These calculated values have been blurred a little, so none is exact

With approximate r²SCAN, we obtain for Ta interstitial migration in ZnTe (zinc telluride) (q=+1, unpaired electrons: 2) (remark: The search reached its limit of time before it had tried every likely hop, so a lower path is likelier than usual) a three-dimensional migration energy of 0.99 eV.
Calculations on Al on Hf's site next to Ta on Hf's site in monoclinic HfO2 [P21/c] with approximate HSE06 yield a (+/0) thermodynamic transition level above the valence band edge of 0.73 eV.
With approximate HSE06, we obtain for Ga on Hf's site next to Sr on Hf's site in HfZrO4 [Pc] (an ordered alloy) (remark: some electrons of Ga_Hf(-3) may be the host's own; the host may rearrange around Ga_Hf(-3)) a binding energy Eb for Fermi level at the conduction band minimum (isolated defects minus complex) of -0.45 eV.
Calculations on Y on Zr's site next to Y on Zr's site in ZrSiO4 [I41/amd] with approximate HSE06 yield a (-/2-) thermodynamic transition level above the valence band edge of 1.04 eV.
With approximate HSE06, we obtain for a Si-for-B substitution (Si(B)) in h-boron nitride a (0/-) thermodynamic transition level above the valence band edge of 4.42 eV.
Calculations on a Cl-for-C substitution complexed with an As-for-Si substitution (Cl(C)–As(Si)) in 4H-silicon carbide [P63mc, no. 186] with approximate HSE06 yield a (+/0) thermodynamic transition level below the conduction band edge of 0.44 eV.
Calculations on Ga interstitial migration in MgO (magnesium oxide) (q=+1) with approximate r²SCAN yield a three-dimensional migration energy of 1.53 eV.
With approximate r²SCAN, we obtain for W interstitial migration in rutile germanium dioxide (q=+3, unpaired electrons: 1) a migration barrier height along [0 0 1] of 2.79 eV.
With approximate HSE06, we obtain for the O vacancy complexed with an Al-for-Zn substitution (V(O)–Al(Zn)) in monoclinic InGaZnO4 (IGZO) [P2/m, no. 10] (ordered alloy structure) a (3+/+) thermodynamic transition level above the valence band edge of 2.58 eV.
With approximate HSE06, we obtain for a vacancy of La next to interstitial H in hexagonal La2O3 [P-3m1] a binding energy Eb for V(La)^3- + H(i)^+ → (V(La)–H(i))^2- (isolated defects minus complex) of 1.2 eV.
Calculations on Li on Ga's site next to S on O's site in β-Ga2O3 [C2/m] with approximate HSE06 yield a binding energy Eb for Fermi level at the conduction band minimum (isolated defects minus complex) of 0.33 eV.
Calculations on a Zn-for-Ga substitution complexed with As on the Ga site (Zn(Ga)–As(Ga)) in GaAs (gallium arsenide) with approximate HSE06 yield a binding energy Eb for Fermi level at the conduction band minimum (isolated defects minus complex) of -0.25 eV.